Approximate values from a learned model for real and hypothetical materials

| Compound | Space group | Case | Functional | Result |
|---|---|---|---|---|
| MgY2O4 | I4_1/amd | at 300 K | ML-r2SCAN+U | frequency below which phonons contribute 90% of κL 173 cm⁻¹ |
| Sr2CaAlRh | P42/mcm | - | ML-r2SCAN+rVV10 | reflectance at 650 nm 57.0 % |
| LuRe2O6 | P21/c | - | ML-r2SCAN | luminous transmittance of a 10 nm thick film 67.3 % |
| Tb3NbO7 | Cmcm | at 300 K | ML-r2SCAN | κph with boundary scattering for 100 nm grains 1.79 W m-1 K-1 |